Surrogate-model predictions

formula  theory  W_sep [J m-2]
P-421m AgYTe2(001)/Fm-3m barium telluride (100) stack  ML-predicted r2SCAN+rVV10  0.49
Im-3m cesium(100)/I4/mmm indium(110) stack  ML-predicted r2SCAN+rVV10  0.82